Machine-learning estimates for real and hypothetical materials (not first-principles results).

When glassy In0.49Ga0.31W0.11Sn0.09Ox is calculated with ML-r2SCAN+rVV10 (remark: a learned potential made the glass), the mass density is 6.47 g/cm³. We ran ML-r2SCAN+rVV10 on GaNbO4 (I-4) and found that its average electron effective mass is 1.25 m_e. When Fr3OBr (P63/mmc) is calculated with ML-r2SCAN+rVV10, the average electron effective mass is 0.30 m_e. When glassy Si0.66La0.32Al0.02Ox is calculated with ML-r²SCAN (remark: a learned potential made the glass), the estimated electronic gap counting tail states is 4.55 eV. When YBi2InO6 (P21/c) is calculated with ML-r²SCAN, the average electron effective mass is 0.95 m_e. When orthorhombic SrN6 (113) on a tetragonal InGaAs2 (100) [zincblende (110)] substrate is calculated with ML-r2SCAN+rVV10 with HSE06 band edges, the valence band step from the substrate to the film is -2.65 eV. When V_S in LiAgBi2S4 (P2/m) (in the growth that favours it most) is calculated with ML-r2SCAN with HSE06 band edges (remark: further charges may be stable), the formation energy for E_F in the middle of the band gap is 1.08 eV. When hexagonal Hf (0001) on a monoclinic TiS3 (001) substrate is calculated with ML-r2SCAN+rVV10 (remark: this method failed a lab check), the work of separation is 3.89 J/m^2.